Estimated by a model fitted to DFT

crystal; functional; remark; work of separation [J/m2]
tetragonal W₅Si₃(110)/tetragonal NbIr(101) interface; estimated r2SCAN+rVV10; -; 4.68
Cmc21 Cs2S3(110) on P3121 Se(10-10); estimated r2SCAN+rVV10; -; 0.26
hexagonal Cr₂AlC(0001)/orthorhombic CuTe(001) interface; estimated r2SCAN+rVV10; -; 2.27
TiN(001) on PtCoO2(11−20) (delafossite structure); estimated r2SCAN+rVV10; this method has passed no lab check, and failed one on pairs that react; 2.21
cubic HfIr₃(110)/tetragonal AlGaAs₂(001) [zincblende (100)] interface; estimated r2SCAN+rVV10; this method failed a lab check: work of separation; 2.96
hexagonal Lu(101̄0)/rhombohedral SrCeN₂(101̄4) interface; estimated r2SCAN+rVV10; this method failed a lab check: work of separation; 1.87
cubic TmAu(100)/rhombohedral NaHF₂(011̄2) interface; estimated r2SCAN+rVV10; this method failed a lab check: work of separation; 0.67
Pm-3m Ni3Si(110) on Pmmn Cu3Ge(100); estimated r2SCAN+rVV10; -; 3.64